Learned estimates of DFT results for real and hypothetical materials.

With ML-r2SCAN+rVV10, we obtain for CsYMgS3 (Cmcm) (temperature: 300) an isotopically pure average lattice thermal conductivity at 300 K (r2SCAN, BTE) of 2.3 W/(m·K).
With ML-r2SCAN+U, we obtain for monoclinic Fe3MnF12 (C2/c, #15) (for T = 300 K) a lattice thermal conductivity κ_l in the absence of isotopic disorder of 3.2 W/(m·K).
With ML-r2SCAN+rVV10, we obtain for monoclinic C5H8N4O4 (Cc, #9) (for T = 300 K) a lattice thermal conductivity κ_l in the absence of isotopic disorder of 1.5 W/(m·K).
With ML-r2SCAN+rVV10, we obtain for triclinic In2Zn3CdAg2S8 (P-1, #2) (temperature: 300) an isotopically pure average lattice thermal conductivity at 300 K (r2SCAN, BTE) of 1.9 W/(m·K).
With ML-r2SCAN+rVV10, we obtain for monoclinic Ca10SrBaSb8 (C2/m, #12) (for T = 300 K) a lattice thermal conductivity κ_l in the absence of isotopic disorder of 1.0 W/(m·K).
With ML-r2SCAN+rVV10, we obtain for monoclinic InCs5Se4 (P2_1/c, #14) an isotopically pure average lattice thermal conductivity at 300 K (r2SCAN, BTE) of 0.25 W/(m·K).
Calculations on monoclinic Ho2Br5 (P2_1/m, #11) (for T = 300 K) with ML-r2SCAN+rVV10 yield a lattice thermal conductivity κ_l in the absence of isotopic disorder of 1.4 W/(m·K).
Calculations on orthorhombic NiSO4 (Cmcm, #63) (for T = 300 K) with ML-r2SCAN+U yield a lattice thermal conductivity κ_l in the absence of isotopic disorder of 11 W/(m·K).
Calculations on VFe15P64 (C2) (temperature: 300) with ML-r2SCAN yield an isotopically pure average lattice thermal conductivity at 300 K (r2SCAN, BTE) of 24 W/(m·K).
With ML-r2SCAN, we obtain for triclinic Mo4Ag9Ti3Sc9Na4S30 (P-1, #2) (for T = 300 K) a lattice thermal conductivity κ_l in the absence of isotopic disorder of 0.9 W/(m·K).
With ML-r2SCAN+rVV10, we obtain for monoclinic K5FrBr6 (C2/m, #12) an isotopically pure average lattice thermal conductivity at 300 K (r2SCAN, BTE) of 0.8 W/(m·K).
Calculations on rhombohedral Hg2Zn3MgTe4S2 (R-3m, #166) with ML-r2SCAN yield an isotopically pure average lattice thermal conductivity at 300 K (r2SCAN, BTE) of 1.1 W/(m·K).
Calculations on hexagonal Ta2Ba4O9 (P-6, #174) (temperature: 300) with ML-r2SCAN yield an isotopically pure average lattice thermal conductivity at 300 K (r2SCAN, BTE) of 1.2 W/(m·K).
Calculations on olivine-type EuNaGeO4 (for T = 300 K) with ML-r2SCAN yield a lattice thermal conductivity κ_l in the absence of isotopic disorder of 4 W/(m·K).
With ML-r2SCAN, we obtain for rhombohedral CuK4CsSb2 (R-3m, #166) an isotopically pure average lattice thermal conductivity at 300 K (r2SCAN, BTE) of 0.6 W/(m·K).
With ML-r2SCAN+rVV10, we obtain for La9In3Ag5BiTe19 (R-3) an isotopically pure average lattice thermal conductivity at 300 K (r2SCAN, BTE) of 0.5 W/(m·K).